Estimates, from a fitted model

For each compound: ML-estimated maximum zone-centre phonon frequency [cm⁻¹]; ML-estimated bulk modulus B [GPa]; ML-estimated enthalpy of formation from the elements [eV/atom]; ML-estimated volume per atom [Å³]
NaZrSeN, 503, 77, -1.5, 17.6
TaCF8 (#54), 1448, 12.0, -2.7, 14.3
V0.8Ta0.2Se2, 320, 45.8, -0.79, 20
Rb2Cr3SeCl15, 403, 15.4, -1.3, 26
RuS1.88As0.04, 455, 184, -0.68, 14.8
Na3GaSb2, 235, 24.1, -0.43, 28
SmAsS4, 441, 40.0, -1.0, 24
Ge0.98S0.02, 325, 68, -0.01, 23
As0.1P0.9, 490, 27.4, -0.04, 19.9
BeGeP2, 602, 93, -0.36, 17.4
Cs2Pt5O13, 709, 89, -0.76, 15.6
SeF6 (selenium hexafluoride), 836, 6.9, -1.6, 14.8
Tb3Fe3PtO11, 695, 184, -2.5, 11.8
RbKPdN2, 977, 32.0, -0.23, 21
Sr2EuTaO6, 779, 134, -3.4, 14.4
Si2ZrN4, 1065, 183, -1.4, 11.2
Ca5SSe4, 239, 54, -2.3, 25
Rb2C2ClO4, 1744, 20.6, -1.7, 18.4
Ba2CoO3, 589, 77, -2.4, 17.9
Ba4Br6Cu2O9Sb4, 698, 34.6, -1.9, 22
Y8CS6BrN5, 1071, 85, -2.0, 19.4
Nd0.06Ce0.94Te1.85, 159, 58, -1.5, 31
Ti0.99Mn0.01O2, 820, 213, -3.3, 10.6
La6S4ClN3, 518, 68, -2.3, 23